Predictions of a model fitted to DFT for known or invented materials (not first-principles results).

Q: What does ML-r2SCAN+rVV10 with HSE06 band edges give for the vanadium diselenide/ML molybdenum disulfide contact (remark: this method failed a lab check)?
A: The Ec − EF at the interface is 1.0 eV.

Q: What does ML-r2SCAN meta-GGA give for monoclinic Ba₂NaB₅O₁₀ (P2₁/m)?
A: The high-frequency dielectric constant is 2.7.